Estimates, from a fitted model

# ML-estimated energy gap [eV]; ML-estimated volume per atom [Å^3]; ML-estimated formation enthalpy [eV/atom]; ML-estimated Debye temperature θ_D [K]
F8 I1 Nb1 = 3.72 16.4 -2.4 190
Ag1 Er1 Eu1 S3 = 2.02 23 -1.9 240
K2VAg0.95Cu0.05S4 = 1.84 26 -1.0 200
Dy0.3Ho0.7N = 1.67 14.5 -1.9 480
Hf1 O4 Sn1 = 4.83 11.8 -2.9 500
ZnBi2O4 = 2.55 15.5 -1.4 240
Se0.1S0.9 = 2.42 26 -0.02 180
Zn0.9Co0.1S = 3.06 19.6 -1.0 340